# Predictions of a model fitted to DFT (not calculations)

crystal; theory; remark; mean bond length ⟨d⟩ [Å]
non-crystalline La₂O₃–HfO₂–Al₂O₃ (66.7 mol% La₂O₃, 29.1 mol% HfO₂, 4.3 mol% Al₂O₃); ML-r2SCAN+rVV10; a learned potential made the glass; 2.386